Machine-learning estimates, not calculations

ML-estimated r²SCAN+rVV10 predicts that Pt(100) (Fm-3m) on a Pb(111) (Fm-3m) substrate has a work of separation of 3.3 J/m².

ML-estimated r²SCAN+rVV10 predicts that Ta$_{6}$S(001) (C2/c) on a Ti$_{5}$Te$_{4}$(100) (I4/m) substrate has a work of separation of 1.8 J/m².

ML-estimated r²SCAN+rVV10 gives FeCo(110) (Pm-3m) on a Nb(110) (Im-3m) substrate a work of separation of 4.9 J/m².

ML-estimated r²SCAN+rVV10 gives Bi$_{2}$OS$_{2}$(001) (P4/nmm) on a TiO$_{2}$(110) (P4$_{2}$/mnm) substrate a work of separation of 0.5 J/m².

ML-estimated r²SCAN+rVV10 predicts that ZrTe$_{5}$(010) (Cmcm) on a CdSnAs$_{2}$(101) (I-42d) substrate (remark: this method failed a lab check: work of separation) has a work of separation of 0.3 J/m².

ML-estimated r²SCAN+rVV10 gives AlSb(110) (F-43m) on a Ca$_{2}$Ge(100) (Pnma) substrate a work of separation of 0.9 J/m².

ML-estimated r²SCAN+rVV10 gives HfSi$_{2}$(010) (Cmcm) on a Cu$_{2}$CdGeSe$_{4}$(001) (I-42m) substrate (remark: this method failed a lab check: work of separation) a work of separation of 1.9 J/m².

ML-estimated r²SCAN+rVV10 predicts that Li(110) (Im-3m) on a Sm$_{2}$O$_{2}$S(01-11) (P-3m1) substrate (remark: this method failed a lab check: work of separation) has a work of separation of 1.3 J/m².

ML-estimated r²SCAN+rVV10 predicts that La$_{2}$BiO$_{2}$(101) (I4/mmm) on a HfN(100) (Fm-3m) substrate has a work of separation of 1.5 J/m².

ML-estimated r²SCAN+rVV10 gives MoO$_{2}$(100) (P4$_{2}$/mnm) on a CuTe(001) (Pmmn) substrate a work of separation of 0.3 J/m².

ML-estimated r²SCAN+rVV10 predicts that Ag(110) (Fm-3m) on an Ag$_{3}$PS$_{4}$(010) (Pmn2$_{1}$) substrate (remark: this method failed a lab check: work of separation) has a work of separation of 1 J/m².

ML-estimated r²SCAN+rVV10 predicts that Ti$_{2}$GaN(0001) (P6$_{3}$/mmc) on a Pt$_{2}$B(10-10) (P6$_{3}$/mmc) substrate has a work of separation of 5.6 J/m².